According to ML-r2SCAN shifted to the HSE06 gap, monoclinic strontium zirconium vanadium oxide (SrZrV2O8) in C2/m has a direct-transition absorption coefficient α(589 nm) of 0 per μm.